ML-r2SCAN+rVV10 gives C10H8Os2O6V2Zn in P-1 a universal anisotropy index A^U of 2.5.